Estimates, from a fitted model

# ML-estimated lattice parameter c [Å]; ML-estimated bulk modulus K [gigapascals]; ML-estimated thermal conductivity [W/(m K)]; ML-estimated volume per atom [Å^3]
intermetallic Cu3Os2 (I4/mmm, No. 139) 10.89, 220, 34, 12.87
intermetallic Gd2MgIr2 (P4/mbm, No. 127) 4.570, 100, 15, 21.3
intermetallic Dy0.7Tm0.3 (P63/mmc, No. 194) 8.60, 42, 9, 30.9
Ho3BTeO9 (P63, No. 173) 5.97, 150, 1.8, 11.99
P63/mmc Li0.99Cu0.01SnAu 7.33, 68, 30, 18.91
Cs0.4Rb0.6ClF4 (I4/mcm, No. 140) 11.78, 14, 0.65, 19.06